At the ML-DFT (r2SCAN) level, NbSn₆S₈ [P1̄, No. 2] shows a shear modulus of 15 GPa.
At the ML-DFT (r2SCAN) level, LuY₃Ti₄O₁₄ [C2/c, No. 15] shows a shear modulus of 104 GPa.